Estimates, from a fitted model

# ML-estimated static dielectric constant
CdI1.92F0.08 9.7
Sr5Ta2.1Nb1.9O15 35.0
LaYb2TaCuO8 25.2
PdMoNiI2O10 9.6
Ba2YbNb0.7Sb0.3Ce0.018O6.036 29.7
Ca3MoO6 18.4
SiV4O8 12.4
LiAl(TiO3)2 19.6
Sr5Pr4Be2SiO15 19.4
Ca5Ta2Nb2O15 34.0
GdKO2 12.6
Ni3TeS6 13.4
Co0.61Fe2.39O4 17.3
Cu0.8Cd0.2I 6.9
I-4 NaGeBO4 6.3
Ba0.98Sr0.02MnO3 35.5